Estimated by a model fitted to DFT

estimated HSE predicts that K on Zr's site next to Y on Zr's site in monoclinic ZrO2 (P21/c) (remark: shallow levels aren't counted) has an ε(2-/0) − Ev of 1.23 eV.

ML-predicted HSE predicts that the (Ag_Hf–Zr_Hf) defect complex in monoclinic HfO2 (remark: shallow levels aren't counted) has an ε(2-/-) − Ev of 1.73 eV.